Surrogate-model predictions

Compound  Space group  System  Theory  Remark  Result
rhombohedral perovskite LaAlO3  -  pair made of Cl in an interstitial position and a Ga substitutional on O  surrogate HSE  shallow levels aren't counted  transition level ε(3−/2−) measured from the VBM 4.71 eV
cubic Y2O3  Ia-3, #206  pair made of a P substitutional on O and an Al substitutional on Y  ML-estimated HSE  shallow levels aren't counted  transition level ε(3+/5+) measured from the VBM 1.89 eV
diamond (C)  -  pair made of Cl in an interstitial position and a substitutional Al atom  ML-predicted HSE  shallow levels aren't counted  transition level ε(0/1+) measured from the VBM 0.53 eV
ferroelectric orthorhombic HfO2  -  pair made of vanadium in an interstitial position and Cu in an interstitial position  ML-predicted HSE  shallow levels aren't counted  transition level ε(2+/3+) measured from the VBM 3.02 eV
wurtzite GaN  -  pair made of the N self-interstitial and a Cl substitutional on N  ML-predicted HSE  shallow levels aren't counted  transition level ε(1+/3+) measured from the VBM 0.26 eV
baddeleyite (ZrO2)  -  pair made of the O self-interstitial and a Sn substitutional on Zr  estimated HSE  shallow levels aren't counted  transition level ε(4−/2−) measured from the VBM 4.33 eV
bixbyite In2O3  Ia-3  P on O's site next to interstitial Fe  ML-estimated HSE  shallow levels aren't counted  transition level ε(5+/7+) measured from the VBM 0.74 eV
α-quartz SiO2  P3221  vacancy of Si next to interstitial N  estimated HSE  shallow levels aren't counted  transition level ε(5−/3−) measured from the VBM 7.35 eV
zincblende GaP  -  pair made of a Fe substitutional on Ga and a F substitutional on P  surrogate HSE  shallow levels aren't counted  transition level ε(1−/0) measured from the VBM 1.53 eV
rocksalt MgO  -  pair made of the Mg self-interstitial and Cr in an interstitial position  ML-estimated HSE  shallow levels aren't counted  transition level ε(2+/3+) measured from the VBM 3.67 eV
2H-WS2  P6_3/mmc, #194  pair made of a Ni substitutional on W and a Be substitutional on W  estimated HSE  shallow levels aren't counted  transition level ε(3−/2−) measured from the VBM 1.21 eV
2H-WSe2  P63/mmc  Be on W's site next to Re on W's site  surrogate HSE  shallow levels aren't counted  transition level ε(3−/2−) measured from the VBM 1 eV